Compound & Symmetry & Theory & CB1–CB2 separation within the CBM spin channel [eV] \\
\hline
YBiMo2O8 & F222 & ML-r²SCAN+U & 0.09 \\
Ra3Pu4O12 (radium plutonium oxide) & Im-3 & ML-DFT (r2SCAN) & 0.02 \\
FeY2SnO6 (iron yttrium tin oxide) & P4/nnc & ML-r²SCAN+U & 0.76 \\
C8H20F2CoN6 & P-1 & ML-r²SCAN+rVV10 & 1.30 \\
Rb3CaV2F9 (rubidium calcium vanadium fluoride) & P-3m1 & ML-r²SCAN+U & 1.07 \\
Ba2Mn2OS2F2 & C2/c & ML-DFT (r2SCAN) & 0.12 \\
Sr4NiTc2O12 (strontium nickel technetium oxide) & R-3m & ML-r²SCAN+U & 0.04 \\
Rb3Zn2CuF9 & P-3m1 & ML-DFT (r2SCAN) & 3.19 \\
TlPuS2Cl & P21/m & ML-r²SCAN+rVV10 & 0.01 \\
PbGd2Se4 (lead gadolinium selenide) & Pnma & ML-r²SCAN+rVV10 & 0.00 \\
Ta2Ni10Po2O21 & P-3c1 & ML-r²SCAN+U & 0.37 \\
Ba4ZnNiSi4O14 & P-4 & ML-r²SCAN+U & 0.20 \\
Sr2MnCoAs2O8F2 & C2/c & ML-r²SCAN+U & 0.10 \\
C13H8Cu2N2O5 & C2/c & ML-r²SCAN+rVV10 & 0.00 \\
Cr2InSn2MoCl12 & P-3m1 & ML-r²SCAN+U+rVV10 & 0.03 \\
CaGd2Se4 (calcium gadolinium selenide) & P2_1/c & ML-r²SCAN+rVV10 & 0.05 \\
Na4PtIrO6 (sodium platinum iridium oxide) & C2 & ML-DFT (r2SCAN) & 0.99 \\
CuInO(AsO4) & Pnma & ML-DFT (r2SCAN) & 0.00 \\
Rb4Tl6Os5Cl5F25 & P-1 & ML-DFT (r2SCAN) & 0.01 \\
GaCr2O6 (gallium chromium oxide) & Cm & ML-r²SCAN+U & 0.14 \\
Ba2Ag3RuO6 (barium silver ruthenium oxide) & C2/m & ML-DFT (r2SCAN) & 0.08 \\
Tl3Cd2MnF9 (thallium cadmium manganese fluoride) & P-3m1 & ML-r²SCAN+U & 0.83 \\
Mn3GaCuIF9 & P-1 & ML-r²SCAN+U & 2.18 \\
NaSrAlNiTeO8 & P-1 & ML-DFT (r2SCAN) & 0.08 \\